Estimates for ideal, clean interfaces

B2 YAg (111)/rhombohedral Ni3C (11-23); ML-r2SCAN+rVV10; ideal work of separation (W_sep) 3.18 J m⁻²
hexagonal Ru (0001)/cubic TiIr3 (111); ML-r2SCAN+rVV10; ideal work of separation (W_sep) 6.2 J m⁻²
hexagonal WC (10-10)/orthorhombic Ag2BaSnSe4 (010); ML-r2SCAN+rVV10 (remark: this method failed a lab check: work of separation); ideal work of separation (W_sep) 0.93 J m⁻²
orthorhombic Cu3Sn (100)/L10 MnPt (101); ML-r2SCAN+rVV10; ideal work of separation (W_sep) 3.03 J m⁻²
cubic Ni3Ge (111)/rhombohedral Ba3Nb2O8 (0001); ML-r2SCAN+rVV10 (remark: this method failed a lab check: work of separation); ideal work of separation (W_sep) 0.45 J m⁻²
rhombohedral NaInS2 (10-14)/cubic GaP (110); ML-r2SCAN+rVV10; ideal work of separation (W_sep) 0.67 J m⁻²
fcc Co (100)/trigonal HfTe2 (0001); ML-r2SCAN+rVV10; ideal work of separation (W_sep) 1 J m⁻²
tetragonal Ba2Nb5O9 (001)/hexagonal TaS2 (0001); ML-r2SCAN+rVV10; ideal work of separation (W_sep) 1.82 J m⁻²
tetragonal TaO2 (110)/orthorhombic SrZnO2 (001); ML-r2SCAN+rVV10 (remark: this method failed a lab check: work of separation); ideal work of separation (W_sep) 1.91 J m⁻²
α-BiNbO4 (010)/tetragonal Ba3SiO5 (110); ML-r2SCAN+rVV10; ideal work of separation (W_sep) 1.49 J m⁻²
monoclinic NbTe2 (20-1)/B2 HoMg (100); ML-r2SCAN+rVV10; ideal work of separation (W_sep) 2.01 J m⁻²
Pnma Ca2SiO4(100) on Fm-3m NaBr(100); ML-r2SCAN+rVV10; ideal work of separation (W_sep) 0.59 J m⁻²
TiO2 (101) (I4_1/amd)/zircon-type HfSiO4 (101); ML-r2SCAN+rVV10; ideal work of separation (W_sep) 1.47 J m⁻²
Y(0001) on LaPO4(010) (monazite structure); ML-r2SCAN+rVV10 (remark: this method failed a lab check: a work of adhesion's change between two substrates); separation work 0.98 J m⁻²
orthorhombic Pd2B (110)/monoclinic MgV2O6 (10-1); ML-r2SCAN+rVV10 (remark: this method failed a lab check: work of separation); ideal work of separation (W_sep) 0.86 J m⁻²
Fm-3m ScSb(100) on P-43m Cu3NbSe4(100); ML-r2SCAN+rVV10 (remark: this method failed a lab check: work of separation); ideal work of separation (W_sep) 0.99 J m⁻²